Estimated by a model fitted to DFT

We ran ML-predicted DFT (r2SCAN) on Ru migration by the interstitial mechanism in HfO2 (Pca21) (polar orthorhombic, charge +2) and found that its migration barrier is 3.11 eV.
When As_i diffusion in HfSiO4 (#141) (zircon-type, neutral) is calculated with surrogate hybrid DFT (HSE06), the migration barrier is 0.54 eV.
We ran ML-estimated DFT (r2SCAN) on Fe migration by the interstitial mechanism in ZrO2 (P42/nmc) (tetragonal, charge 0) and found that its migration barrier is 1.56 eV.
We ran estimated DFT (r2SCAN) on Ni_i diffusion in InP (neutral) and found that its migration barrier is 0.69 eV.
We ran surrogate hybrid DFT (HSE06) on migration of the Sn_Si–Vac_Si pair in SiC (#216) (3C, neutral) and found that its migration barrier is 6.18 eV.
When Sn migration by the vacancy mechanism in ZnSe (F-43m) (zinc-blende, on Zn's site, paired with a vacancy of Zn, charge 0) is calculated with estimated DFT (r2SCAN), the migration barrier is 1.66 eV.
When Au_i diffusion in Ge (+1 charge state) is calculated with ML-predicted DFT (r2SCAN), the migration barrier is 0.18 eV.
We ran surrogate hybrid DFT (HSE06) on W migration by the vacancy mechanism in In2O3 (Ia-3) (bixbyite, on In's site, paired with a vacancy of In, charge -2) and found that its migration barrier is 2.98 eV.
When Pd_i diffusion in GeO2 (#136) (rutile, +4 charge state) is calculated with ML-estimated hybrid DFT (HSE06), the migration barrier is 2 eV.
When Co_i diffusion in La2O3 (#164) (hexagonal, +3 charge state) is calculated with estimated hybrid DFT (HSE06), the migration barrier is 1.34 eV.
When W migration by the interstitial mechanism in InGaAs2 (P-4m2) (ordered zinc-blende, charge +2) is calculated with ML-hybrid DFT (HSE06), the migration barrier is 0.99 eV.
We ran ML-estimated hybrid DFT (HSE06) on Hf migration by the interstitial mechanism in LaAlO3 (R-3c) (rhombohedral, charge +2) and found that its migration barrier is 1.9 eV.
We ran ML-hybrid DFT (HSE06) on C_i diffusion in Al2O3 (#12) (θ-phase, +4 charge state) and found that its migration barrier is 1.74 eV.
When Sn_i diffusion in GaSb (neutral) is calculated with ML-DFT (r2SCAN), the migration barrier is 0.77 eV.
We ran ML-estimated DFT (r2SCAN) on Cr_i diffusion in TiO2 (#136) (rutile, +6 charge state) and found that its migration barrier is 1.02 eV.
We ran ML-DFT (r2SCAN) on migration of the Ta_Be–Vac_Be pair in BeO (#186) (wurtzite, -1 charge state) and found that its migration barrier is 2.56 eV.
When Pt_i diffusion in WSe2 (#194) (bulk 2H, +1 charge state) is calculated with ML-DFT (r2SCAN), the migration barrier is 0.98 eV.
When Hf_i diffusion in BAs (#216) (zinc-blende, +2 charge state) is calculated with ML-estimated DFT (r2SCAN), the migration barrier is 2.36 eV.
We ran surrogate hybrid DFT (HSE06) on Mn_i diffusion in Si2N2O (#36) (orthorhombic, +2 charge state) and found that its migration barrier is 0.37 eV.
We ran surrogate DFT (r2SCAN) on Cr_i diffusion in Ga2O3 (#12) (β-phase, neutral) and found that its migration barrier is 0.21 eV.
We ran ML-predicted DFT (r2SCAN) on Fe migration by the interstitial mechanism in Si3N4 (P63/m) (β-phase, charge +2) and found that its migration barrier is 0.35 eV.
When migration of the Sr_Sc–Vac_Sc pair in Sc2O3 (#206) (bixbyite, -4 charge state) is calculated with surrogate DFT (r2SCAN), the migration barrier is 2.66 eV.
We ran ML-DFT (r2SCAN) on migration of the W_Ti–Vac_Ti pair in TiC (#225) (rock-salt) and found that its migration barrier is 5.57 eV.
When W migration by the interstitial mechanism in Si (Fd-3m) (diamond-cubic, charge +1) is calculated with surrogate DFT (r2SCAN), the migration barrier is 1.74 eV.
When F migration by the vacancy mechanism in C (Fd-3m) (diamond-cubic, on C's site, paired with a vacancy of C, charge 0) is calculated with ML-estimated hybrid DFT (HSE06), the migration barrier is 5.78 eV.
We ran ML-DFT (r2SCAN) on C migration by the interstitial mechanism in ZnTe (F-43m) (zinc-blende, charge +2) and found that its migration barrier is 0.74 eV.
We ran ML-predicted DFT (r2SCAN) on As_i diffusion in ZnO (-1 charge state) and found that its migration barrier is 1.04 eV.
When Sn_i diffusion in GaN (neutral) is calculated with surrogate hybrid DFT (HSE06), the migration barrier is 1.43 eV.
We ran ML-hybrid DFT (HSE06) on Fe_i diffusion in SnO (#129) (tetragonal, +3 charge state) and found that its migration barrier is 0.75 eV.
When migration of the Sn_Si–Vac_Si pair in NiSi (#62) (orthorhombic) is calculated with surrogate DFT (r2SCAN), the migration barrier is 1.76 eV.
We ran ML-predicted DFT (r2SCAN) on Ni migration by the interstitial mechanism in ZnS (F-43m) (zinc-blende, charge +2) and found that its migration barrier is 0.8 eV.
When Ta_i diffusion in Cu2O (#224) (cuprite, +4 charge state) is calculated with ML-predicted DFT (r2SCAN), the migration barrier is 0.93 eV.